Surrogate-model predictions

film of cubic ZrRh3(111) on hexagonal Ti2InN(0001) / ML-predicted r2SCAN+rVV10 / work of separation: 5.26 J m⁻²
Nb2O5(110)/Y(0001) interface / ML-predicted r2SCAN+rVV10 (remark: this method failed a lab check: a work of adhesion's change between two substrates) / work of separation: 3.59 J m⁻²
film of tetragonal NbAs(001) on orthorhombic ZrPtGe(100) / ML-predicted r2SCAN+rVV10 / work of separation: 4.2 J m⁻²
film of TiSi2(010) (Cmcm) on cubic antiperovskite Sr3BiN(110) / ML-predicted r2SCAN+rVV10 (remark: this method failed a lab check: work of separation) / work of separation: 1.03 J m⁻²